Compound & Space group & Functional & rms Fermi velocity ⟨v_F²⟩^(1/2) [×10⁵ m/s] \\
\hline
Ga5 Mg7 Y1 & Imm2 & ML-r²SCAN & 7.42 \\
PdFe4Al8 & I4/mmm & ML-r²SCAN & 3.84 \\
Ge4 Ir1 La2 Rh3 & P-4m2 & ML-r²SCAN & 4.82 \\
Au8 In1 Mg4 Pt1 Y2 & R-3m & ML-r²SCAN & 7.01 \\
Rh1 Sn6 Zn2 Zr2 & P4mm & ML-r²SCAN & 5.67 \\
InGa6Al & C2/m & ML-r²SCAN & 11.7 \\
Ca2 Na2 O10 Ta3 & I4/mmm & ML-r²SCAN & 5.57 \\
Sr4TeBaN2 & Amm2 & ML-r²SCAN & 3.11 \\
Ag1 Ba2 In4 Rh3 & P-4m2 & ML-r²SCAN & 4.61 \\
Al8 Nb1 Rh2 & Immm & ML-r²SCAN & 5.61 \\
Er3 Mg2 Mn1 & P4/mmm & ML-r²SCAN & 3.34 \\
Ir1 Pt1 Sr3 & R-3m & ML-r2SCAN+rVV10 & 4.37 \\
SrCuCr2 & Cmcm & ML-r²SCAN & 3.68 \\
Ca1 Ga1 Pd4 & P6/mmm & ML-r²SCAN & 6.32 \\
Mg2Mn2In2Ge2Sb & R-3m & ML-r²SCAN & 5.93 \\
CaPd2Ge & Pnma & ML-r²SCAN & 4.85 \\
N1 Ni1 Sc4 Sn1 & Cmcm & ML-r²SCAN & 2.14 \\
Li1 Nd1 Sn1 & P6₃mc & ML-r²SCAN & 3.82 \\
Au1 S1 Se2 Y4 & P2/m & ML-r²SCAN & 3.86 \\
B5 Ca2 Cu5 La3 Rh15 & P-3m1 & ML-r²SCAN & 3.89 \\
SrZnPdTi2 & C2/m & ML-r²SCAN & 2.48 \\
C1 Rh2 & P4₂/mnm & ML-r²SCAN & 4.83 \\
Ti6Zn13Ir3W9 & P-3m1 & ML-r²SCAN & 2.76 \\
V5GaFe2 & I4/mcm & ML-r²SCAN & 1.88 \\